Learned estimates of DFT results for possibly hypothetical materials (not simulated directly)

According to ML-r2SCAN meta-GGA, the Ca-Mg-Ag-Rh compound CaMg21Ag8Rh (P1, triclinic) has an estimated Eg of 0.00 eV.

According to ML-r2SCAN+rVV10 with HSE06 band edges, a tetragonal TiSb2(101) contact to orthorhombic KAuO2(001) (remark: this method failed a lab check) has a Schottky barrier Φn of 1.98 eV.

At the ML-r2SCAN meta-GGA level, hafnium aluminum carbide (Hf3Al4C6) (R-3m, rhombohedral) (remark: without LO-TO splitting) shows a highest-frequency Γ mode without LO–TO splitting of 803 cm-1.

According to ML-r2SCAN meta-GGA, a dilute Cr solute in In (I4/mmm) has a heat of solution with respect to the pure elemental solute of 0.83 eV.

At the ML-r2SCAN meta-GGA level, the Ni-Os-Al compound NiOs2Al3 (Cmmm, orthorhombic) shows a B0 of 229 GPa.

According to ML-r2SCAN meta-GGA, amorphous As94Ta6 oxynitride with 40% N (remark: a learned potential made the glass) has a formation energy of -1.22 eV atom⁻¹.

According to ML-r2SCAN+U, nickel indium oxide (NiIn2O4) (Imma, orthorhombic) has a hole effective mass mp* of 1.94 m₀.

At the ML-r2SCAN meta-GGA level, amorphous Hf37Al32Ni26Sc5 oxide (remark: a learned potential made the glass) shows a zero-frequency dielectric constant of 14.7.

According to ML-r2SCAN+U, titanium cobalt nickel oxide (Ti4Co3NiO12) (R-3, rhombohedral) has a low-frequency dielectric constant of 26.9.

At the ML-r2SCAN+rVV10 level, CoSi2(111)/single-layer PtSe2 shows an unrelaxed work of separation W_sep of 0.71 J/m^2.

According to ML-HSE06 + spin-orbit coupling, the GaAsSb (Sb fraction 0.5625)/Zn0.6875Mg0.3125S0.5Te0.5 heterojunction on InP(110) (remark: this method failed a lab check) has a barrier height for electrons going from GaAs0.4375Sb0.5625 to Zn0.6875Mg0.3125S0.5Te0.5 of 0.33 eV.

According to ML-r2SCAN+rVV10 with HSE06 band edges, Ir(111) in contact with BaWO4(101) has a Schottky barrier Φn of 3.18 eV.